Crystal & Space group & System & Theory & Remark & Result \\
\hline
Dy2Zn2Pd5RuRh & R3m & - & ML-r²SCAN & - & intrinsic resistivity at 300 K 37.8 μΩ·cm \\
orthorhombic SnGa$_{3}$Au$_{4}$ & Pmm2 & - & ML-r²SCAN & - & E$_{form}$ -0.11 eV per atom \\
cubic neodymium monotelluride (100)/rhombohedral Te$_{4}$O$_{9}$(0001) & - & - & ML-r2SCAN+rVV10 with HSE06 band edges & this method failed a lab check; 4f levels left out & barrier height Φ$_{Bn}$ 0.30 eV \\
Ba$_{2}$Nb$_{2}$O$_{7}$ on a gallium nitride substrate & - & - & ML-r2SCAN with hybrid band edges & a learned potential made the glass; this method failed a lab check & E$_{c}$(Ba$_{2}$Nb$_{2}$O$_{7}$) - E$_{c}$(GaN) 1.63 eV \\
Mo11RuSi24 & P1 & (-111) surface & ML-r²SCAN & - & WF 4.52 eV \\
Sr3As2O2S6 & P-3 & - & ML-HSE & - & predicted band gap 3.05 eV \\
triclinic MnCu$_{6}$Y$_{4}$S$_{10}$ & P$\bar{1}$ & (0 0 1) surface, from the bulk band edges & ML-HSE & - & ionization energy 5.86 eV \\
Ca6NdLu2Sb3O18 & Cm & - & ML-r²SCAN & - & E$_{form}$ -2.91 eV per atom \\
monoclinic Sc$_{4}$CdSe$_{2}$Te & P2/m & - & ML-r²SCAN & - & predicted band gap 0.00 eV \\
AlGaP2 & I-42d & - & ML-HSE06+D3 & - & static dielectric constant κ 10.0 \\
amorphous (Nb$_{2}$O$_{5}$)$_{0.325}$(TiO$_{2}$)$_{0.517}$(SiO$_{2}$)$_{0.159}$ & - & - & ML-r2SCAN+rVV10 & a learned potential made the glass & mass density 3.96 g/cm^3 \\
rhombohedral Bi$_{3}$AsSe$_{3}$ & R3m & neutral Se vacancy ($\mathrm{V_{Se}}$), under selenium-rich conditions & ML-r²SCAN & - & energy of formation 1.73 eV \\
amorphous Nb51Si35Zr14 oxide & - & - & ML-r2SCAN+rVV10 & a learned potential made the glass & formation energy per atom (E$_{form}$) -2.97 eV per atom \\
tantalum pentoxide (111) (B-type pentoxide type)–iridium(111) interface & - & - & ML-r2SCAN+rVV10 with HSE06 band edges & - & barrier height Φ$_{Bn}$ 1.57 eV \\
Hf2MnC2 & P-3m1 & - & ML-GGA-PBEsol & - & predicted band gap 0.00 eV \\
Cs20Ga5Mo7O44 & Pm & Ga and Mo on each other's sites, charge: 0 & ML-r²SCAN & - & formation energy of a close antisite pair 1.28 eV \\